* monoclinic AgIrGa2 [P2_1/m]: ML-r2SCAN meta-GGA interband ε2 at 3 eV 13.6
* tetragonal Sc2YGaNi [P4/mmm]: ML-r2SCAN meta-GGA interband ε2 at 3 eV 13.3
* monoclinic La3Mg7Fe4 [C2/m]: ML-r2SCAN meta-GGA interband ε2 at 3 eV 10.6
* rhombohedral SrLa3Au8 [R3m]: ML-r2SCAN meta-GGA interband ε2 at 3 eV 7.66